# ML estimates for possibly hypothetical materials

ZrO2 covered by Zr3Ti, with 7 interfacial O atoms per nm² | ML-r2SCAN (remark: a learned potential made the glass; this method failed a lab check) | effective work function (EWF): 3.58 eV
Al2O3 covered by crystalline TiZrN2 | ML-r2SCAN (remark: a learned potential made the glass; this method failed a lab check) | effective work function (EWF): 3.21 eV